Q: What does an ML model of an optimally tuned hybrid with spin-orbit coupling give for CsAgMgS2 [Cm]?
A: The predicted bandgap energy is 3.84 eV.

Task: estimate the ML-hybrid DFT (HSE06) result for Ra$_{4}$Ru$_{3}$O$_{10}$ (radium ruthenium oxide) [Cm].
Answer: predicted bandgap energy 1.27 eV

Task: estimate the ML-hybrid DFT (HSE06) result for ordered TiTe$_{0.5}$S$_{1.5}$ [R-3m].
Answer: predicted bandgap energy 0.00 eV

Task: estimate the ML-GW (G0W0 from HSE06) result for MgIn$_{2}$S$_{4}$ (magnesium indium sulfide) [Fd-3m].
Answer: predicted bandgap energy 3.38 eV

Task: estimate the ML-hybrid DFT (HSE06) result for Cu$_{3}$CeU$_{2}$Se$_{6}$ (copper cerium uranium selenide) [C2/m].
Answer: predicted bandgap energy 1.22 eV

Q: What does ML-hybrid DFT (HSE06) give for CaInON [P3m1]?
A: The predicted bandgap energy is 2.01 eV.

Q: What does ML-hybrid DFT (HSE06) give for CuTaO$_{4}$ (copper tantalum oxide) [Pnma]?
A: The predicted bandgap energy is 1.79 eV.

Task: estimate the ML-hybrid DFT (HSE06) result for AlCu5 [Cmmm].
Answer: predicted bandgap energy 0.00 eV

Task: estimate the ML-hybrid DFT (HSE06) result for Rb$_{3}$ThNp$_{2}$S$_{6}$ (rubidium thorium neptunium sulfide) [C2/m].
Answer: predicted bandgap energy 0.00 eV

Task: estimate the ML-hybrid DFT (HSE06) result for CsSr$_{3}$TaO$_{6}$ (cesium strontium tantalum oxide) [P4/nbm].
Answer: predicted bandgap energy 4.80 eV

Q: What does ML-hybrid DFT (HSE06) give for CaPF$_{7}$ [P-1]?
A: The predicted bandgap energy is 9.43 eV.

Task: estimate the ML-hybrid DFT (HSE06) result for NiY$_{2}$SiO$_{6}$ [Pna2$_{1}$].
Answer: predicted bandgap energy 4.80 eV

Task: estimate the ML-hybrid DFT (HSE06) result for Pd$_{10}$AgAl$_{2}$Sc$_{18}$Ba$_{5}$ [Cmmm].
Answer: predicted bandgap energy 0.00 eV

Q: What does ML-hybrid DFT (HSE06) give for Sr3B7O13F [R3c]?
A: The predicted bandgap energy is 7.17 eV.

Task: estimate the ML-hybrid DFT (HSE06) result for CsSbS$_{2}$O$_{8}$ [P-3].
Answer: predicted bandgap energy 5.28 eV

Q: What does ML-hybrid DFT (HSE06) give for MgGeSb2 [I4/mcm]?
A: The predicted bandgap energy is 0.00 eV.

Task: estimate the ML-hybrid DFT (HSE06) result for InMo$_{3}$N$_{5}$ (indium molybdenum nitride) [Pmm2].
Answer: predicted bandgap energy 0.00 eV

Q: What does ML-hybrid DFT (HSE06) give for Sc12Co2Ag39Te13 [Ima2]?
A: The predicted bandgap energy is 0.00 eV.

Q: What does ML-DD-RSH-CAM with spin-orbit coupling give for C$_{12}$H$_{9}$AuCl$_{3}$N$_{3}$ [P-1]?
A: The predicted bandgap energy is 3.42 eV.

Task: estimate the ML-GW (G0W0 from r2SCAN) result for ordered BaTe$_{0.75}$S$_{0.25}$ [P2$_{1}$/c].
Answer: predicted bandgap energy 3.12 eV

Task: estimate the ML-hybrid DFT (HSE06) result for BNH$_{3}$F$_{3}$ [Pbca].
Answer: predicted bandgap energy 9.79 eV

Q: What does ML-hybrid DFT (HSE06) give for Y$_{2}$SnSe$_{4}$ (yttrium tin selenide) [R3m]?
A: The predicted bandgap energy is 1.40 eV.

Q: What does ML-hybrid DFT (HSE06) give for MgTa$_{2}$O$_{4}$ (magnesium tantalum oxide) [Pnnm]?
A: The predicted bandgap energy is 2.28 eV.

Task: estimate the ML-QSGW result for K$_{2}$HgTiS$_{4}$ (potassium mercury titanium sulfide) [P-1].
Answer: predicted bandgap energy 4.24 eV

Q: What does ML-hybrid DFT (HSE06) give for BiCd$_{2}$VO$_{6}$ (bismuth cadmium vanadium oxide) [P6$_{3}$]?
A: The predicted bandgap energy is 3.97 eV.

Q: What does ML-hybrid DFT (HSE06) give for LaBiRuO$_{5}$ (lanthanum bismuth ruthenium oxide) [Imm2]?
A: The predicted bandgap energy is 1.19 eV.

Q: What does ML-hybrid DFT (HSE06) give for CsEuS$_{2}$O$_{8}$ [P-1]?
A: The predicted bandgap energy is 2.71 eV.

Q: What does ML-hybrid DFT (HSE06) give for RuBrF3 [Cmmm]?
A: The predicted bandgap energy is 2.25 eV.

Q: What does ML-hybrid DFT (HSE06) give for Si$_{12}$H$_{8}$O$_{2}$ [P2$_{1}$/c]?
A: The predicted bandgap energy is 2.33 eV.

Task: estimate the ML-hybrid DFT (HSE06) result for KNi3H4C3NO3 [P21/c].
Answer: predicted bandgap energy 3.30 eV

Task: estimate the ML-hybrid DFT (HSE06) result for TaAsPCl13 [C2/c].
Answer: predicted bandgap energy 3.92 eV

Q: What does ML-hybrid DFT (HSE06) give for SrBi$_{2}$SnS$_{6}$ (strontium bismuth tin sulfide) [R3]?
A: The predicted bandgap energy is 1.75 eV.